TlLiRbBr3 (P21/m) by ML-r2SCAN+rVV10 → cohesive energy E_c 3.09 eV/atom
Ag₂TaCa₇PN (I4mm) by ML-r²SCAN → cohesive energy E_c 3.53 eV/atom
C₁₀H₁₂IN₃O₆Se (P2₁/m) by ML-r2SCAN+rVV10 → cohesive energy E_c 4.60 eV/atom
RhAg₆ZnHf₂ (Pmc2₁) by ML-r²SCAN → cohesive energy E_c 3.82 eV/atom